Rough figures, taken from calculations and perturbed at random

approximate hybrid DFT (HSE06) run on monoclinic HfO2 (P21/c), Si on Hf's site next to Ta on Hf's site finished: trap level Et − Ev (+/0) = 4.4 eV